* B$_{2}$O$_{3}$ (01$\bar{1}$1) (trigonal boria structure)/Ir (001) interface: ML-r²SCAN+rVV10 (remark: this method failed a lab check) ideal work of separation (W$_{sep}$) 0.50 J/m^2